La3YInSbO10 (C2/m), selenium substitutional on oxygen by ML-r²SCAN with HSE06 band edges (remark: further charges may be stable) → trap level Et − Ev (0/-) 4.08 eV
Zn2GeTeO2 (P21/m), (001) surface by ML-r²SCAN+rVV10 → ionization energy 5.29 eV
CdZnGe2P4(102) surface (I-4), from the bulk band edges by ML-HSE06 → ionization energy 5.57 eV
Ti2NbSi (P42/n), (001) surface by ML-PBEsol → surface formation energy 2.37 J m-2
La2Au2In (I4/mcm), neutral missing lanthanum atom, La-rich by ML-r2SCAN → ΔEf 2.79 eV
Ni (P6/mmm), neutral vacancy, Ni-rich by ML-r2SCAN → ΔEf 1.42 eV
LaHfAl4C6 (P21/m) by ML-r2SCAN → r2SCAN plasma frequency 2.96 eV
Ag2MgIn2O5 (C2221) by ML-r2SCAN → clamped-ion permittivity ε∞ computed with the r2SCAN functional 5.01
IrO2 (P42/mnm), O migration by the vacancy mechanism, path: the easiest by ML-r²SCAN on a learned potential's paths → barrier height for migration 3.36 eV
Li3PuV2Ba6 (C2/m) by ML-r2SCAN → heat of formation 0.14 eV per atom
GaInP2 (I-42d), indium vacancy migration, ion charge: 3, path: the easiest by ML-r²SCAN on a learned potential's paths → barrier height for migration 1.67 eV
BaGa7Pb5Br33 (Cmcm) by ML-r²SCAN and r²SCAN+rVV10 → static εr 11.1